B2SSe3Zn2 (No. 5) was studied in ML-r2SCAN, where its gap slope with pressure equals -23 meV/GPa.
Within ML-r2SCAN, BaP12Pt7 (No. 148) is found to have a gap slope with pressure of 15 meV/GPa.
BaNa2ZrF8 (P2/m) was studied in ML-r2SCAN, where its gap slope with pressure equals 18 meV/GPa.
Within ML-r2SCAN, Ca3MgN6Pa2 (No. 12) is found to have a gap slope with pressure of -17 meV/GPa.